Surrogate-model predictions

At the ML-predicted r2SCAN+rVV10 level, P63/mmc Zr(10-10) on P3221 SiO2(01-11) (remark: this method failed a lab check: work of separation) shows a work of separation of 2.59 J/m^2.

At the ML-predicted r2SCAN+rVV10 level, cubic LaMg2 (110) grown on cubic YNiBi (110) (remark: this method failed a lab check: work of separation) shows a work of separation of 1.84 J/m^2.

According to ML-predicted r2SCAN+rVV10, Pnma SrHfO3(010) on Fm-3m NaCl(100) has a work of separation of 1.19 J/m^2.

At the ML-predicted r2SCAN+rVV10 level, cubic HfO2 (111) grown on cubic BN (110) shows a work of separation of 1.35 J/m^2.

At the ML-predicted r2SCAN+rVV10 level, hcp Er (10-10) grown on orthorhombic NbB (111) shows a work of separation of 3.45 J/m^2.

According to ML-predicted r2SCAN+rVV10, tetragonal GeO2 (100) grown on cubic SrO (100) has a work of separation of 0.66 J/m^2.

At the ML-predicted r2SCAN+rVV10 level, orthorhombic Pd2B (110) grown on orthorhombic NiSi (011) shows a work of separation of 2.56 J/m^2.

According to ML-predicted r2SCAN+rVV10, tetragonal Hf2Ge (112) grown on trigonal BaMg2Sb2 (0001) (remark: this method failed a lab check: work of separation) has a work of separation of 1.58 J/m^2.

According to ML-predicted r2SCAN+rVV10, orthorhombic P (010) grown on SiC (100) (F-43m) has a work of separation of 2.59 J/m^2.

At the ML-predicted r2SCAN+rVV10 level, monoclinic Ni3Sn4 (001) grown on cubic NiMnSb (110) shows a work of separation of 2.17 J/m^2.

According to ML-predicted r2SCAN+rVV10, cubic PtSn2 (110) grown on tetragonal TiAl3 (001) has a work of separation of 2.34 J/m^2.

According to ML-predicted r2SCAN+rVV10, tetragonal BaS3 (001) grown on cubic Li2AgSb (100) has a work of separation of 1.36 J/m^2.

At the ML-predicted r2SCAN+rVV10 level, NaCl-type HgPo (100) grown on t-HfO2 (101) (remark: this method failed a lab check: work of separation) shows a work of separation of 0.48 J/m^2.

According to ML-predicted r2SCAN+rVV10, orthorhombic ScAlN2 (110) [wurtzite (10-10)] grown on tetragonal MnF2 (110) has a work of separation of 1.64 J/m^2.

According to ML-predicted r2SCAN+rVV10, cubic PdCu3 (100) grown on monoclinic NbSb2 (20-1) has a work of separation of 2.38 J/m^2.

According to ML-predicted r2SCAN+rVV10, hexagonal HfB2 (11-20) grown on face-centered cubic Pt (111) has a work of separation of 5.64 J/m^2.

According to ML-predicted r2SCAN+rVV10, wurtz-stannite Cu2MgSiSe4 (010) grown on orthorhombic MgGeN2 (100) has a work of separation of 0.92 J/m^2.

According to ML-predicted r2SCAN+rVV10, cubic Co2MnSi (110) grown on B1 CdO (100) (remark: this method failed a lab check: work of separation) has a work of separation of 1.55 J/m^2.

At the ML-predicted r2SCAN+rVV10 level, rutile-type IrO2 (110) grown on tetragonal PdHg (110) shows a work of separation of 1.57 J/m^2.

At the ML-predicted r2SCAN+rVV10 level, cubic La2Hf2O7 (110) grown on cubic NaCl (110) shows a work of separation of 0.57 J/m^2.

According to ML-predicted r2SCAN+rVV10, hexagonal BaAg5 (10-10) grown on fcc Cu (111) has a work of separation of 2.17 J/m^2.

According to ML-predicted r2SCAN+rVV10, monoclinic NbTe2 (10-1) grown on triclinic HfZrO4 (110) [baddeleyite (110)] (remark: this method failed a lab check: work of separation) has a work of separation of 0.39 J/m^2.

According to ML-predicted r2SCAN+rVV10, D8m V5Si3 (110) grown on tetragonal SnO2 (110) (remark: this method failed a lab check: work of separation) has a work of separation of 2.89 J/m^2.

According to ML-predicted r2SCAN+rVV10, α-Tl (10-10) grown on orthorhombic NiSi (011) has a work of separation of 1.48 J/m^2.